ML estimates for materials that may not exist:

With ML-r2SCAN+rVV10 with HSE06 band edges, we obtain for Br on S's site in Ag2HgGeTe2S2 in C2 (in the growth that favours it most) (remark: further charges may be stable) a midgap formation energy of 0.6 eV. Calculations on H in an interstitial position in Hf₃PdS₆ in P31m with an ML model of the study of a defect (r2SCAN, against HSE06's band edges) (remark: further charges may be stable) yield a ΔH_f of the defect at E_F = E_VBM + E_g/2 in its most favorable growth limit of 1.2 eV. Calculations on a missing Ca atom in MoCaBa₂O₆ in Fm3̄m (growth conditions giving the lowest defect formation energy) with ML-r2SCAN with HSE06 band edges (remark: further charges may be stable) yield a midgap formation energy of 1.2 eV. Calculations on a substitutional P impurity at the As site in InZnAsTe in R3m (growth conditions giving the lowest defect formation energy) with ML-r2SCAN+rVV10 with HSE06 band edges (remark: further charges may be stable) yield a midgap formation energy of 0.1 eV. With ML-r2SCAN with HSE06 band edges, we obtain for H in an interstitial position in CZTS in I4̄2m (growth conditions giving the lowest defect formation energy) (remark: further charges may be stable) a midgap formation energy of 1.5 eV. With ML-r2SCAN with HSE06 band edges, we obtain for an O interstitial in LaAs₃O₉ in P2₁/m (growth conditions giving the lowest defect formation energy) (remark: further charges may be stable) a midgap formation energy of 2.5 eV. With ML-r2SCAN with HSE06 band edges, we obtain for a substitutional N impurity at the O site in Al₃GaO₆ in P1̄ (growth conditions giving the lowest defect formation energy) (remark: further charges may be stable) a midgap formation energy of 2.5 eV. With ML-r2SCAN+rVV10 with HSE06 band edges, we obtain for a substitutional B impurity at the P site in AuK₅P₂ in P6₃/mmc (growth conditions giving the lowest defect formation energy) (remark: further charges may be stable) a midgap formation energy of 3.5 eV. With ML-r2SCAN+rVV10 with HSE06 band edges, we obtain for a Zn antisite on the Mg site in ZnMgSe₂ in I4̄2d (growth conditions giving the lowest defect formation energy) (remark: further charges may be stable) a midgap formation energy of 0.0 eV. Calculations on a substitutional Co impurity at the Al site in Al₅AgSe₈ in P4̄2m (growth conditions giving the lowest defect formation energy) with ML-r2SCAN+rVV10 with HSE06 band edges (remark: further charges may be stable) yield a midgap formation energy of 0.0 eV. With an ML model of the study of a defect (r2SCAN, against HSE06's band edges), we obtain for Mg in an interstitial position in BTaO₄ in P2/c (remark: further charges may be stable) a ΔH_f of the defect at E_F = E_VBM + E_g/2 in its most favorable growth limit of -0.1 eV. With ML-r2SCAN with HSE06 band edges, we obtain for a substitutional Ni impurity at the vanadium site in orthorhombic bismuth vanadate (growth conditions giving the lowest defect formation energy) (remark: further charges may be stable) a midgap formation energy of 2.1 eV. Calculations on interstitial O in Sr2CaMgPb4O12 in P-1 (in the growth that favours it most) with ML-r2SCAN with HSE06 band edges (remark: further charges may be stable) yield a midgap formation energy of 2.0 eV. Calculations on O vacancy in V2O3(TeO3)2 in P21/c (in the growth that favours it most) with ML-r2SCAN+rVV10 with HSE06 band edges (remark: further charges may be stable) yield a midgap formation energy of 0.3 eV. With ML-r2SCAN with HSE06 band edges, we obtain for H on O's site in Hf3ZrO8 in I-42m (in the growth that favours it most) (remark: further charges may be stable) a midgap formation energy of -0.2 eV. Calculations on a missing Ge atom in YKGeSe₃ in P2₁/m (growth conditions giving the lowest defect formation energy) with ML-r2SCAN+rVV10 with HSE06 band edges (remark: further charges may be stable) yield a midgap formation energy of 0.7 eV.